Estimates, from a fitted model

# ML-estimated highest phonon frequency [THz]; ML-estimated hardness [GPa]; ML-estimated Debye temperature θ_D [K]
Rb3TaS8, 14.6 1.24 177
SnIn$_2$Te$_4$ (space group R-3m, #166), 4.59 1.03 166
Rb$_2$GeCl$_6$, 10.3 0.93 166
Sr$_6$Al$_7$O$_{16}$, 27.2 7.2 454
SnZrO$_4$, 22.9 10.1 551
Ga3BiCl12, 12.1 0.93 156
EuHf$_2$Mo$_5$O$_{19}$, 29.9 5.9 328
Li$_2$P$_6$O$_{23}$, 38.8 2.61 335
RhAsO4, 25.6 10.8 454
LiFeH$_2$CO$_5$, 82.1 3.47 478
Ag$_2$CdSnTe$_4$, 5.51 1.21 156
LiBr$_{0.5}$Cl$_{0.5}$, 6.60 0.300 311
Cs2CaAs2O7, 27.2 2.88 287
LiMn$_3$Ni$_7$Ge$_3$C$_2$, 17.6 5.2 341
AlCa$_2$FeO$_5$ (space group Pnma, #62), 24.0 7.1 560
GaAg2B2HO6, 63.1 5.3 342